Estimates, from a fitted model

# ML-estimated dielectric constant; ML-estimated characteristic Debye temperature [K]; ML-estimated atomic volume [Å³ per atom]; ML-estimated highest phonon frequency [cm⁻¹]; ML-estimated Young's modulus [GPa]
PbTi0.86Hf0.14O3: 119, 305, 13.04, 778, 111
RhAlPr2O6: 17.0, 498, 11.53, 720, 229
ZrLiRbO3: 13.1, 375, 15.05, 752, 86
NiBS2: 13.8, 424, 13.86, 801, 122
Bi3Ca4NdO10: 21.7, 316, 16.01, 662, 90
AlCdHIrO5: 11.2, 388, 10.39, 1650, 145
V4CaLi2O12: 8.9, 422, 13.24, 1002, 71
Hf2ZnSr2O7: 21.9, 425, 13.27, 760, 190
Al6Ca7S3O25: 8.1, 486, 13.73, 1122, 84
CdZnTiSe4: 12.2, 199, 25.3, 319, 42.4
SnZnLa2O6: 22.1, 406, 13.05, 665, 162
LiHZrO3: 19.0, 531, 9.97, 1780, 131
Ba2Eu0.98Gd0.02NbCe0.018O6.04: 39.4, 372, 15.39, 756, 164
Ce6SmCoO12: 21.1, 390, 14.61, 591, 157
ZnTi2SrS6 (space group P4mm): 53, 308, 20.8, 434, 66
SmNO4 (space group I41/amd): 8.5, 359, 12.63, 1320, 81
SrTi0.2Sn0.8O3 (space group P4mm): 28.6, 514, 12.95, 792, 219
ZnTl2Sr3Br2O6: 14.0, 247, 18.24, 621, 71
Ba0.1Ca0.9SO4: 7.3, 413, 13.14, 1182, 65
AgTa0.2Nb0.8O3: 209, 370, 12.23, 821, 157
Ge0.1Tc0.9Cl4: 5.1, 172, 25.4, 437, 19.5
BaHf0.87Ti0.13O3: 44.8, 476, 14.31, 713, 258
Li1.85Na0.15IrO3: 17.3, 405, 9.35, 672, 127
Cr0.2Ga0.8O3Sm: 19.7, 484, 11.73, 727, 209